# A fitted model's guesses for materials that may not exist (not first-principles results)

ML-r2SCAN meta-GGA gives TbY₃Al₇Cu₄Ag₃ (F4̄3m, No. 216) a shear modulus of 59 GPa. ML-r2SCAN meta-GGA predicts that Ba2NaCa4P5 (C2/c) has a predicted band gap of 1.16 eV. ML-r2SCAN meta-GGA predicts that PbSb on Al₂O₃ (remark: a learned potential made the glass) has a unrelaxed work of separation of 0.24 J/m². ML-r2SCAN+rVV10 gives fluorite-type PrH₂(111)/tetragonal MoO₂(100) (remark: this method failed a lab check) a work of separation of 2.16 J/m². ML-r2SCAN meta-GGA gives Mg₃La deposited on SiGe(001) an interface energy of -0.40 J/m². ML-r2SCAN+rVV10 gives amorphous Si60Al40 oxynitride with 43% N (remark: a learned potential made the glass) a formation energy of -2.16 eV/atom. ML-r2SCAN+U+rVV10 predicts that CdInVCl₆ (C2, No. 5) has a hole mass of 1.39 m_e. ML-r2SCAN meta-GGA gives the (100) surface of Ca2HfO4 (C2/m) an ionization energy of 4.81 eV.